{"compound": "In(110) (I4/mmm)/Ba₂SnO₄(001) (I4/mmm)", "method": "ML-r²SCAN+rVV10", "remark": "this method failed a lab check", "W_sep [J m-2]": 0.63}
{"compound": "a-Nb-Hf-Ti-Zr-O (cation ratio Nb:Hf:Ti:Zr = 62:17:12:9)", "method": "ML-r²SCAN with HSE06's shift", "remark": "a learned potential made the glass; this method failed a lab check", "predicted band gap energy by the Tauc method [eV]": 4.20}